Estimates from a network trained on simulations (not calculations).

Mg<sub>3</sub>BeZn<sub>2</sub>Cd<sub>6</sub>Se<sub>12</sub> (310) in Cmc2<sub>1</sub>, orthorhombic was studied in ML-r²SCAN+rVV10, where its γ<sub>surf</sub> equals 0.5 J/m^2.

Within ML-r²SCAN+rVV10, Fr<sub>2</sub>In<sub>2</sub>As<sub>2</sub>O in C2/m, monoclinic is found to have an E<sub>form</sub> of -0.9 eV atom⁻¹.

Within ML-DFT-PBEsol, CrMoN<sub>2</sub> in P2<sub>1</sub>/m, monoclinic is found to have an electrical resistivity at 300 K of 43 micro-ohm cm.

amorphous B<sub>0.44</sub>Ge<sub>0.33</sub>Se<sub>0.13</sub>Ga<sub>0.1</sub> was studied in ML-r²SCAN with HSE06's shift (remark: a learned potential made the glass; this method failed a lab check), where its predicted optical gap E<sub>opt</sub> from Tauc extrapolation equals 1.4 eV.